However they are worded, all statements below give machine-learned estimates of the named method's results, not calculations or measurements. Some random noise has been added.

The segregation energy per dopant atom that ML-r2SCAN assigns to one Sc atom in an interstitial position at the Ge (111) face beneath a layer of GdSi<sub>2</sub> (remark: an idealized interface) is about -2.45 eV.
Turning to a Cᵢ-Coᵢ pair in Ge, the ML-HSE06 binding energy (positive if they attract) (between neutral defects) amounts to 1.86 eV.
With exchange and correlation described by ML-r2SCAN, the relaxed work of separation for Nb (110)/orthorhombic perovskite-type LaScO<sub>3</sub> (010) with F at a dose of 4.6e14 cm^-2 between film and substrate (remark: not checked against measurements) is 1.91 J/m².
We consider β-NaFeO2-type LiGaO<sub>2</sub> (010) coated with Ni (001), with H at 5.6 atoms per nm² at the boundary (remark: this method failed a lab check: a work of adhesion's change between two substrates), for which the ML-r²SCAN+rVV10 relaxed separation energy per unit area is 1.71 J/m².
What does ML-HSE06 give for the complex binding energy (neutral pair from neutral constituents, positive means attraction) of the (Mo_Si–Ta_Si) defect complex in diamond cubic silicon? about 3.2 eV.
As for bismuth substituting for silicon adjacent to platinum substituting for silicon (BiSi–PtSi) in zinc blende SiGe (compositionally ordered alloy), the complex binding energy (neutral defects, > 0 is attractive) with ML-HSE06 comes out at about 1.38 eV.
For one O atom in an interstitial position trapped by the C3V cluster in diamond-cubic Ge (Fd-3m), the ML-HSE06 interstitial trapping energy (energy before capture minus energy after, neutral charge states throughout) is 1.9 eV.
Method: ML-r2SCAN; property: interfacial segregation energy; structure: interstitial Ag at the junction of amorphous Al<sub>0.6</sub>Nd<sub>0.4</sub>O<sub>1.5</sub> and Si (001) (remark: an idealized interface; a learned potential made the glass); value: about -0.7 eV.
ML-HSE06 puts the binding energy (positive if they attract) (between neutral defects) for scandium at an interstitial site complexed with vanadium substituting for indium in CuAu-type InGaAs2 (alloy in an ordered configuration) at 0.66 eV.
If ML-HSE06 is used for a vacancy decorated with three C on adjacent substitutional sites in Ge after capturing the Nb interstitial (remark: all defects neutral), the resulting interstitial-to-cluster binding energy is 5.5 eV.
[ML-r2SCAN] The segregation energy (negative when the best interface site is more stable than a site inside the semiconductor) for substitutional Se on the Si site at the K/SiGe (110) interface (remark: an idealized interface) is -3.1 eV.
If you need the binding energy (positive means attraction) for neutral defects for the complex formed by zirconium at an interstitial site and a phosphorus substitutional in diamond-cubic Ge, ML-HSE06 gives 0.8 eV.
[ML-HSE06] The pair binding energy (isolated defects minus complex) for neutral pair from neutral constituents for Nb_Ge–Cl_i in α-quartz GeO2 is 4.41 eV.
Applied to a pair of adjacent defects in 1L-MoSe<sub>2</sub> comprising an adsorbed W atom and a single Ru adatom, ML-HSE06 gives the neutral complex binding energy as about 2.48 eV.
The short answer is that the ML-r2SCAN dopant segregation energy (positive if the dopant prefers the semiconductor interior to every interface site) for the N_i defect at the interface of TaGe<sub>2</sub> on Si (110) (remark: an idealized interface) is about -1.7 eV.
Density functional theory with ML-r²SCAN+rVV10 puts the relaxed separation work (lower of the values for leaving the impurity on the film or on the substrate) for rhombohedral oxyfluoride-type YOF (0001) coated with Pd (001), with 4.0e14 atoms/cm² of C at the boundary (remark: this method failed a lab check: a work of adhesion's change between two substrates) at about 0.65 J/m².
The short answer is that the ML-HSE06 binding energy (positive if they attract) (between neutral defects) for the Cl–Bi complex (ClC–BiSi) in 4H-SiC is 1.12 eV.
